# Properties predicted by machine learning (not calculations)

We ran ML-r2SCANh on chromium trioxide (CrO3) (space group P2_1/c, #14) (remark: without LO-TO splitting) and found that its highest optical phonon frequency at Γ is 1132 cm-1. When Hf2SnBi (space group P4/nmm, #129) is calculated with ML-DFT-r2SCAN, the estimated band gap E_g is 0.00 eV. When 6H SiC(0001)B on a hexagonal CdSe(0001)B substrate is calculated with ML-r2SCAN+rVV10 (remark: this method failed a lab check), the work per unit area to separate the interface into two free surfaces is 2.17 J/m^2. We ran ML-DFT-r2SCAN on BaSb2O3(AsO4)2 (space group R-3c, #167) and found that its isotope-pure κ_ph at T = 300 K, averaged over directions (BTE, r2SCAN) is 3.00 W/(m K). When La(001) on top of ThO2(111) (fluorite type) is calculated with ML-r2SCAN+rVV10 (remark: this method failed a lab check), the reversible work per unit area to separate the interface into two free surfaces is 1.08 J/m^2. When amorphous silicon strontium yttrium oxynitride (Sr/(Si+Sr+Y) = 0.41, Y/(Si+Sr+Y) = 0.1, N/(N+O) = 0.06) is calculated with ML-DFT-r2SCAN (remark: a learned potential made the glass), the estimated band gap including tail states is 3.81 eV. When BaCuSi2BS7 (space group Cm, #8) is calculated with ML-DFT-HSE06, the electronic dielectric constant is 4.85. We ran ML-DFT-r2SCAN on Na4GaBr5 (space group I4/mcm, #140) and found that its electronic contribution to the dielectric constant from r2SCAN is 3.34. We ran ML-r2SCAN, quasi-harmonic to first order on Ac3La3Nb4As2O24 (space group R-3m) and found that its r²SCAN orientation-averaged coefficient of linear thermal expansion at 300 K is 9.0 ppm/°C. We ran ML-r2SCAN+rVV10 on Cm ScAl3N4(010) [wurtzite (11-20)] on P6/mmm Li3N(10-10) (remark: this method failed a lab check) and found that its work per unit area to separate the interface into two free surfaces is 1.45 J/m^2. We ran ML-PBE0 on the Sr_La defect in lanthanum oxide (La2O3) (space group P-3m1, #164) (remark: further charges may be stable) and found that its acceptor ionization energy (-/0) is 0.86 eV. We ran ML-DFT-HSE06 on zinc aluminate (ZnAl2O4) (space group Imma, #74) and found that its electronic dielectric constant is 3.18. When the (112) facet of Cu(HMoO4)2 (space group P2_1/c, #14) is calculated with ML-r2SCAN+U, the VBM depth below vacuum is 8.17 eV. When ordered As2PtSe0.5S1.5 (space group C2/m, #12) is calculated with an ML model of an optimally tuned hybrid with spin-orbit coupling, the estimated band gap E_g is 0.86 eV. When a-Ge0.32Te0.17Se0.51 is calculated with ML-r2SCAN+rVV10 (remark: a learned potential made the glass), the mass density is 4.50 g/cc. When ZrAgSb2 (space group R3m, #160) is calculated with ML-DFT-HSE06, the formation energy per atom is -0.37 eV/atom. When Cu3Au(111) on top of YVO4(100) (zircon type) is calculated with ML-r2SCAN+rVV10 with HSE06 band edges, the Schottky barrier Φ_n is 0.42 eV. When tetragonal MgF2(100) covered by hexagonal CdSe(0001)A, coincidence cell 3 is calculated with ML-r2SCAN+rVV10 with HSE06 band edges, the VBO (CdSe relative to MgF2) is 5.36 eV. We ran ML-r2SCAN+U on Ni3MoO6 (space group P2_1/c, #14) and found that its m_h is 4.0 m_0. When HfSi deposited on ZnO(10-10) is calculated with ML-DFT-r2SCAN, the interfacial energy σ is -1.07 J/m^2. We ran ML-DFT-r2SCAN on the (110) facet of Ni2Ge11 (space group I-43m, #217) and found that its ΔE_Cl* (r2SCAN) is -1.04 eV. When a-Ta0.68P0.12B0.1Al0.1O2.3 is calculated with ML-r2SCAN+rVV10 (remark: a learned potential made the glass), the per-atom formation energy is -2.91 eV/atom. When N on O's site in Ba2MgGe2O7 (space group P-421m) is calculated with ML-DD-RSH-CAM (remark: further charges may be stable), the acceptor ionization energy (-/0) is 4.20 eV. When Cu(111) on top of CeO2(111) (fluorite type) is calculated with ML-r2SCAN+rVV10 with HSE06 band edges, the Schottky barrier Φ_n is 0.80 eV.